Formula  Space group  Case  Theory  Lattice thermal conductivity [W/(m K)]
CdScSbS  R3m  at 300 K  ML-r2SCAN+rVV10  2.9